Q: What does ML-DFT-r2SCAN give for CuPd3As3S5 [No. 146]?
A: The transport spin polarization P_t is 6 %.

Q: What does ML-DFT-r2SCAN give for Ce6SiGe2Pd9 [No. 166]?
A: The R at λ = 633 nm is 53 %.

Task: estimate the ML-DFT-r2SCAN result for CeMnSi2 (cerium manganese silicide) [No. 63].
Answer: d ln μ/d ln V of the magnetic moment μ 1.1

Task: estimate the ML-DFT-r2SCAN result for Ca2Pd3Cu2 [C2/m].
Answer: universal anisotropic index 0.9

Q: What does ML-DFT-r2SCAN give for Ag2BeGeS4 [No. 31] (at 300 K)?
A: The lattice thermal conductivity is 1.2 W/(m K).

Q: What does ML-r²SCAN and HSE06 give for K2NaIrF6 (potassium sodium iridium fluoride) [No. 225]?
A: The electronic polarisability is 10 Å³ per formula unit.

Task: estimate the ML-DFT-r2SCAN result for Ca12Al14O33 (calcium aluminum oxide) [No. 1].
Answer: F_vib including zero-point energy at 298 K 55 meV atom⁻¹

Q: What does ML-r²SCAN with spin–orbit coupling give for BaSr2P6O18 [P21/c]?
A: The VB spin splitting is 0.0 meV.